{"compound": "Nb2O5 (niobium pentoxide)", "space_group": "Cmcm", "method": "ML-r2SCAN", "elastic constant (C33) [GPa]": 167}
{"compound": "TmAg2Al", "space_group": "Fm-3m", "method": "ML-r2SCAN", "Poisson ratio": 0.37}